Approximate values: calculated results with some random noise added.

Approximate hybrid DFT (HSE06) solute partitioning energy from silicon into Si0.75Ge0.25 for substitutional Te on Ge or Si sites at the Si0.75Ge0.25/Si(001) interface (1.69×10¹⁴ per cm²) (remark: the alloy is an ordered stand-in): about 0.00 eV.
As for the interface of GaAs on Ge(001), the CBO (GaAs − Ge) with approximate hybrid DFT (HSE06) comes out at -0.3 eV.
Estimated binding energy of the complex (energy released on pairing) for neutral pair from neutral constituents for a Cl-for-Te substitution next to an Ag-for-Cd substitution in zinc blende cadmium(II) telluride (F-43m, #216) (approximate hybrid DFT (HSE06)): about 1.99 eV.
For Cmcm BaZnOS(110) on I41/amd ScVO4(100), the approximate r2SCAN+rVV10 with HSE06 band edges CBO (film − the substrate) is 2.55 eV.
When the Sb dopant occupying void site 1, surrounded by 4 Ti and 5 Si atoms, in the film of amorphous-Ti0.50Si0.50-on-Si contact sample 23 is treated with approximate r2SCAN (Ansatz, unrelaxed, k points: 2, spin orbit: False), the change in electron Schottky barrier height is -0.10 eV.
With approximate r2SCAN+rVV10 with HSE06 band edges, the VBO (bottom layer − the top layer) for MoSe2 on TeO2 (remark: this method failed a lab check: barrier for holes) is about -0.89 eV.
If approximate DFT (r2SCAN) is used for Sn substituting for Ge or Si at the Si/Si0.75Ge0.25(001) interface (1.66×10¹⁴ per cm²) (remark: the alloy is an ordered stand-in), the resulting energy change on moving the dopant from the main interface site to the Si site in the sixth atomic layer on the Si0.75Ge0.25 side is about 0.00 eV.
Method: approximate hybrid DFT (HSE06); property: partitioning energy (bulk Al0.25Ga0.75As minus bulk GaAs); structure: a substitutional Mn impurity (Al or Ga site) at the Al0.25Ga0.75As/GaAs(001) interface (1.56×10¹⁴ per cm²); value: 0.05 eV.
Note on the In0.4375Al0.5625As0.0625P0.9375/GaAs interface, (110) orientation, at the in-plane lattice constant of GaAs: VBO (first layer − the second layer) with approximate HSE06 with spin–orbit coupling is -0.86 eV.
The approximate DFT (r2SCAN) solute partitioning energy from silicon into Si0.5Ge0.5 for substitutional Be on Ge or Si sites at the Si0.5Ge0.5/Si(110) interface (1.19×10¹⁴ per cm²) (remark: the alloy is an ordered stand-in) is -0.66 eV.
System: Ag on Zn's site next to interstitial Li in wurtzite ZnO (P63mc); functional: approximate hybrid DFT (HSE06); binding energy of the complex (energy released on pairing) for Ag(Zn)^{0} + Li(i)^{1+} → (Ag(Zn)-Li(i))^{1+}: about 0.27 eV.
